Machine-learning estimates, not calculations

bixbyite In2O3 (Ia-3), (Sr_In–Ti_In) defect complex by estimated HSE => Eb for n-type limit, EF = Ec (energy released on pairing) 0.63 eV
SrTiO3 (I4/mcm), Zr migration by the interstitial mechanism, tetragonal, charge +2 by surrogate HSE => migration barrier 1.83 eV
hexagonal GaN, (F_N–La_Ga) defect complex by surrogate HSE => Eb for EF = Ev + Eg/2 (energy released on pairing) 0.74 eV
zircon-type HfSiO4, (Ta_Si–Ti_Si) defect complex by surrogate HSE => Eb for Ta_Si^-1 + Ti_Si^-1 → (Ta_Si-Ti_Si)^-2 (energy released on pairing) 0.31 eV
Al2O3 (R-3c), Cd migration by the interstitial mechanism, corundum, charge +2 by estimated HSE => migration barrier 2.14 eV
monoclinic Ga2O3, (Ca_Ga–P_Ga) defect complex by estimated HSE (remark: shallow levels aren't counted) => (-1/+1) level relative to the valence band maximum 4.04 eV
HfZrO4 (Pc), P on O's site next to interstitial N, an ordered alloy by ML-predicted HSE => Eb for P_O^-1 + N_i^-1 → (P_O-N_i)^-2 (energy released on pairing) 0.16 eV
diamond cubic Si, (As_Si–Br_Si) defect complex by estimated HSE => Eb for n-type limit, EF = Ec (energy released on pairing) 1.14 eV
baddeleyite (ZrO2), (P_O–Te_O) defect complex by ML-estimated HSE => Eb for P_O^+5 + Te_O^0 → (P_O-Te_O)^+5 (energy released on pairing) 1.67 eV
zinc-blende GaAs, Sn_i diffusion, +4 charge state by ML-r²SCAN => migration barrier 2.05 eV
InGaZnO4 (P2/m), P on Zn's site next to Sn on Ga's site, an ordered alloy by surrogate HSE (remark: shallow levels aren't counted) => (+2/+4) level relative to the valence band maximum 1.92 eV
low quartz (SiO2), (Re_Si–Zr_Si) defect complex by surrogate HSE (remark: shallow levels aren't counted) => (+2/+3) level relative to the valence band maximum 0.81 eV
β-Si3N4, (Zn_Si–Va_Si) defect complex by estimated HSE => Eb for Zn_Si^-2 + Va_Si^-3 → (Zn_Si-Va_Si)^-5 (energy released on pairing) -1.81 eV
wurtzite AlN (P63mc), (Mg_Al–Li_i) defect complex by surrogate HSE => Eb for Mg_Al^-1 + Li_i^+1 → (Mg_Al-Li_i)^0 (energy released on pairing) 0.81 eV
zinc-blende BAs, Zr_i diffusion, +2 charge state by ML-predicted HSE => migration barrier 2.62 eV
fcc Au, Au-vacancy-assisted migration of Au-site Cl by ML-estimated r²SCAN => migration barrier 0.39 eV
zinc-blende GaP, (Zn_Ga–Na_i) defect complex by ML-predicted HSE => Eb for Zn_Ga^-1 + Na_i^+1 → (Zn_Ga-Na_i)^0 (energy released on pairing) 0.5 eV
B1 MgO, (Fe_Mg–Va_Mg) defect complex by surrogate HSE (remark: shallow levels aren't counted) => (-1/0) level's depth below the conduction band minimum 5.13 eV
4H-SiC, (Cd_Si–S_C) defect complex by ML-HSE (remark: shallow levels aren't counted) => (0/+1) level relative to the valence band maximum 0.38 eV
zinc-blende CdTe (F-43m), C on Te's site next to O on Te's site by ML-HSE (remark: shallow levels aren't counted) => (0/+2) level relative to the valence band maximum 0.04 eV
ferroelectric orthorhombic HfO2, (P_Hf–Si_Hf) defect complex by estimated HSE (remark: shallow levels aren't counted) => (+1/+2) level relative to the valence band maximum 0.8 eV
orthorhombic Si2N2O, C_i diffusion, -2 charge state by ML-HSE => migration barrier 1.95 eV
rutile TiO2 (P42/mnm), N on O's site next to interstitial vanadium (V, which isn't a vacancy) by estimated HSE => Eb for N_O^-1 + vanadium_i^+3 → (N_O-vanadium_i)^+2 (energy released on pairing) 0.64 eV
BN (F-43m), (Si_B–C_i) defect complex by ML-estimated HSE => Eb for EF = Ev + Eg/2 (energy released on pairing) 0.58 eV
WC-type TaN, N-vacancy-assisted migration of N-site Mo by surrogate r²SCAN => migration barrier 4.76 eV
SnO2 (P42/mnm), As migration by the interstitial mechanism, rutile, charge +1 by estimated r²SCAN => migration barrier 0.61 eV
2H-WSe2 (P63/mmc), (P_Se–Zn_W) defect complex by ML-HSE => Eb for P_Se^0 + Zn_W^0 → (P_Se-Zn_W)^0 (energy released on pairing) 0.62 eV
zinc-blende Si0.5Ge0.5, (Zn_Ge–N_i) defect complex, an ordered alloy by surrogate HSE => Eb for Zn_Ge^-2 + N_i^0 → (Zn_Ge-N_i)^-2 (energy released on pairing) 0.29 eV
molybdenite (MoS2) (P63/mmc), (Sc_Mo–Te_S) defect complex by estimated HSE => Eb for Sc_Mo^-1 + Te_S^0 + h⁺ → (Sc_Mo-Te_S)^0 (energy released on pairing) 0.41 eV
orthorhombic YF3, Ni_i diffusion, +3 charge state by ML-r²SCAN => migration barrier 2.07 eV
SnO (P4/nmm), Fe migration by the interstitial mechanism, tetragonal, charge +2 by surrogate r²SCAN => migration barrier 0.54 eV
cubic Y2O3, (P_O–Va_Y) defect complex by estimated HSE => Eb for P_O^-1 + Va_Y^-3 → (P_O-Va_Y)^-4 (energy released on pairing) -0.2 eV